compound & space group & system & functional & remark & (0/−) CTL above the VBM [eV] \\
\hline
NaBiS2 & C2/c & Na vacancy & ML-r²SCAN with HSE06 band edges & further charges may be stable & 0.00 \\
roterbärite (BiCuPdSe$_3$) & - & Mg-for-Cu substitution (MgCu) & ML-r²SCAN with HSE06 band edges & further charges may be stable & 1.02 \\
Li$_2$PdO$_2$ & Immm & N-for-O substitution (NO) & ML-DFT-HSE06 & further charges may be stable & 2.10 \\
LiPbBr$_3$ & P6$_3$/mmc & Pb on the Li site (PbLi) & ML-DFT-HSE06 & further charges may be stable & 3.43 \\
BaCu$_2$GeS$_4$ & P3$_1$21 & In-for-Ge substitution (InGe) & ML-r²SCAN with HSE06 band edges & further charges may be stable & 0.22 \\
BeGeSiO5 & C2/c & O vacancy & ML-r²SCAN with HSE06 band edges & further charges may be stable & 5.55 \\
MgSc2Se4 & Fd-3m & Ni on Mg's site & ML-r²SCAN with HSE06 band edges & further charges may be stable & 1.49 \\
CuRhO2 & R-3m & Co on Rh's site & ML-r²SCAN with HSE06 band edges & further charges may be stable & 1.38 \\